Approximate values from a learned model for real and hypothetical materials (not calculations):

Task: estimate the ML-r²SCAN result for CuCoHf6 [I4/mmm].
Answer: energy of formation -0.10 eV/atom

Q: What does ML-r²SCAN give for glassy SiO2-Y2O3 (molar ratio 87:13) (remark: a learned potential made the glass)?
A: The formation energy is -3.10 eV/atom.

Task: estimate the ML-r2SCAN+rVV10 with HSE06 band edges result for Fm-3m CaS(100) on Pa-3 MgSe2(100).
Answer: valence offset (film less substrate) -0.20 eV

Q: What does ML-r2SCAN+rVV10 with HSE06 band edges give for F-43m BP(110) on F-43m ErNiSb(110) (remark: 4f levels left out)?
A: The valence offset (film less substrate) is -0.50 eV.